These calculated values have been blurred a little, so none is exact

InP (indium phosphide), interstitial ruthenium diffusion, net charge 0, unpaired electrons: 2 by approximate HSE06 -> migration barrier (in all three dimensions) 0.51 eV
zincblende BN (F-43m, no. 216), interstitial phosphorus diffusion, singly negative by approximate r2SCAN (remark: The r2SCAN search in the smaller supercell gave a path whose top lies 0.3 eV above this path's highest saddle in that same cell) -> migration barrier (in all three dimensions) 5.32 eV
rutile SnO2 (P42/mnm, no. 136), interstitial boron diffusion, triply positive by approximate HSE06 -> migration barrier (along [0 0 1]) 1.32 eV
tetragonal SrTiO3 (I4/mcm, no. 140), interstitial antimony diffusion, net charge +5 by approximate r2SCAN -> migration barrier (in all three dimensions) 3.91 eV
α-quartz GeO2 (P3121, no. 152), interstitial nickel diffusion, doubly positive, unpaired electrons: 2 by approximate r2SCAN -> migration barrier (along [0 0 1]) 0.2 eV
orthorhombic NiSi (Pnma, no. 62), interstitial nitrogen diffusion by approximate r2SCAN -> migration barrier (along [1 0 0]) 0.7 eV
ordered crystalline InGaZnO4 (P2/m, no. 10), interstitial titanium diffusion, net charge +4 by approximate r2SCAN (remark: In r2SCAN a form with the displaced host atom further from the guest, or the host further rearranged, lies up to 0.9 eV below the lowest compact form) -> migration barrier (along [0 1 0]) 1.12 eV
3C-SiC (F-43m, no. 216), interstitial gallium diffusion, triply positive by approximate r2SCAN -> migration barrier (in all three dimensions) 2.19 eV
C54 TiSi2 (Fddd, no. 70), interstitial carbon diffusion by approximate r2SCAN -> migration barrier (along [1 0 0]) 0.63 eV
GaAs (gallium arsenide), vacancy-assisted diffusion of substitutional aluminum on gallium sites, triply negative by approximate r2SCAN -> migration barrier (in all three dimensions) 2.23 eV
monoclinic HfO2 (P21/c, no. 14), interstitial bromine diffusion, singly negative by approximate HSE06 (remark: The r2SCAN search in 240 sites also met a path whose top is at only about 1.2 eV) -> migration barrier (within the (1 0 0) plane) 1.72 eV
diamond-cubic C (Fd-3m, no. 227), vacancy-assisted diffusion of substitutional boron on carbon sites, singly negative, unpaired electrons: 2 by approximate r2SCAN -> migration barrier (in all three dimensions) 4.38 eV
Ge, interstitial silicon diffusion, net charge 0 by approximate r2SCAN -> migration barrier (in all three dimensions) 0.59 eV
CdTe (F-43m), Cl migration by the interstitial mechanism, zinc-blende, charge +1 by approximate HSE06 -> migration barrier (in all three dimensions) 0.54 eV
ZnO (P63mc), Au migration by the interstitial mechanism, wurtzite, charge +1 by approximate r2SCAN -> migration barrier (in all three dimensions) 1.25 eV
WSe2 (P63/mmc), C migration by the interstitial mechanism, bulk 2H, charge 0 by approximate r2SCAN -> migration barrier (within the (0 0 1) plane) 2.13 eV